{"formula": "NiSe", "sg": "P63/mmc", "xc": "ML-HSE06", "estimated band gap [eV]": 0.76}
{"formula": "triclinic C26H24V2O10S2Zn", "sg": "P-1, triclinic", "xc": "ML-HSE06", "estimated band gap [eV]": 2.74}
{"formula": "tetragonal F12In2LiMgTl3", "sg": "P42nm, tetragonal", "xc": "ML-DD-RSH-CAM with spin-orbit coupling", "estimated band gap [eV]": 7.00}
{"formula": "Rb2Pb2Au3", "sg": "Pnma", "xc": "ML-HSE06", "estimated band gap [eV]": 0.00}
{"formula": "orthorhombic Li4MnS16Sc6Y5", "sg": "Pmma, orthorhombic", "xc": "ML-HSE06", "estimated band gap [eV]": 0.00}
{"formula": "orthorhombic F7NaZnZr", "sg": "Pnma, orthorhombic", "xc": "ML-HSE06", "estimated band gap [eV]": 7.74}
{"formula": "triclinic Ag3As2Ga5Mg2S8", "sg": "P-1, triclinic", "xc": "ML-GW (G₀W₀@HSE06)", "estimated band gap [eV]": 2.33}
{"formula": "monoclinic O3SbSm3", "sg": "C2/m, monoclinic", "xc": "ML-HSE06", "remark": "4f levels left out", "estimated band gap [eV]": 1.11}
{"formula": "tetragonal Al2Hg4MnTe8", "sg": "I-4m2, tetragonal", "xc": "ML-HSE06", "estimated band gap [eV]": 1.41}
{"formula": "monoclinic PSe3Sr", "sg": "P21/c, monoclinic", "xc": "ML-HSE06", "estimated band gap [eV]": 3.20}
{"formula": "tetragonal CdP4Si2Sr", "sg": "I-4, tetragonal", "xc": "ML-HSE06+D3", "estimated band gap [eV]": 1.44}
{"formula": "hexagonal La3MgS7Tb", "sg": "P63, hexagonal", "xc": "ML-HSE06", "remark": "4f levels left out", "estimated band gap [eV]": 3.07}
{"formula": "rhombohedral ordered NaI0.8Cl0.2", "sg": "R-3m, rhombohedral", "xc": "ML-HSE06", "estimated band gap [eV]": 4.52}
{"formula": "ZnCr2SnS6", "sg": "R3", "xc": "ML-HSE06", "estimated band gap [eV]": 1.71}
{"formula": "BeZn2S3", "sg": "P2/m", "xc": "ML-GW (G₀W₀@r2SCAN)", "estimated band gap [eV]": 4.53}
{"formula": "monoclinic Br10Cl2K3Tl2U2", "sg": "Cm, monoclinic", "xc": "ML-HSE06", "estimated band gap [eV]": 2.72}